# Estimates from a network trained on simulations for materials that may not exist

When the Ga0.6875Al0.3125As–Al0.1875Ga0.8125P0.5625Sb0.4375 heterointerface, (110) orientation, at the in-plane lattice constant of Ge is calculated with ML-HSE06 + spin-orbit coupling (remark: this method failed a lab check), the valence band step from the second layer to the first layer is -0.4 eV. We ran ML-HSE06 + spin-orbit coupling on the Ge0.5Si0.5–Al0.6875In0.3125P heterointerface, (001) orientation, at the in-plane lattice constant of Si0.21875Ge0.78125 (remark: this method failed a lab check) and found that its valence band step from the second layer to the first layer is 1.0 eV. We ran ML-HSE06 + spin-orbit coupling on Si0.75Ge0.25/Si0.25Ge0.75 on Si0.6875Ge0.3125(001) (remark: this method failed a lab check) and found that its valence band step from the second layer to the first layer is -0.5 eV. When the InAs–In0.5Al0.5As0.9375Sb0.0625 heterointerface, (110) orientation, at the in-plane lattice constant of GaSb is calculated with ML-HSE06 + spin-orbit coupling (remark: this method failed a lab check), the valence band step from the second layer to the first layer is 0.1 eV. When In0.5625Ga0.4375As0.125P0.875/Si0.03125Ge0.96875 on In0.3125Al0.6875As(001) is calculated with ML-HSE06 + spin-orbit coupling (remark: this method failed a lab check), the valence band step from the second layer to the first layer is -0.9 eV. We ran ML-HSE06 + spin-orbit coupling on the AlSb0.375As0.625–Ga0.375In0.625P heterointerface, (001) orientation, at the in-plane lattice constant of In0.375Al0.625As (remark: this method failed a lab check) and found that its valence band step from the second layer to the first layer is 0.3 eV. When the InAs–In0.4375Al0.5Ga0.0625As heterointerface, (110) orientation, at the in-plane lattice constant of InAs is calculated with ML-HSE06 + spin-orbit coupling (remark: this method failed a lab check), the valence band step from the second layer to the first layer is 0.1 eV. We ran ML-HSE06 + spin-orbit coupling on the GaAs–In0.25Ga0.75As0.6875P0.3125 heterointerface, (001) orientation, at the in-plane lattice constant of InP (remark: this method failed a lab check) and found that its valence band step from the second layer to the first layer is 0.1 eV. When the GaSb0.125As0.875–In0.625Ga0.375As0.5P0.5 heterointerface, (001) orientation, at the in-plane lattice constant of InP is calculated with ML-HSE06 + spin-orbit coupling (remark: this method failed a lab check), the valence band step from the second layer to the first layer is 0.4 eV. We ran ML-HSE06 + spin-orbit coupling on the Al0.625Ga0.375As0.3125P0.6875–GaSb0.125P0.875 heterointerface, (001) orientation, at the in-plane lattice constant of GaP (remark: this method failed a lab check) and found that its valence band step from the second layer to the first layer is -0.6 eV. We ran ML-HSE06 + spin-orbit coupling on the AlAs–In0.5Al0.375Ga0.125P heterointerface, (001) orientation, at the in-plane lattice constant of GaAs (remark: this method failed a lab check) and found that its valence band step from the second layer to the first layer is 0.1 eV. When the In0.3125Ga0.6875As0.6875P0.3125–Ga0.875In0.125P heterointerface, (001) orientation, at the in-plane lattice constant of Al0.1875Ga0.8125Sb is calculated with ML-HSE06 + spin-orbit coupling (remark: this method failed a lab check), the valence band step from the second layer to the first layer is 0.1 eV.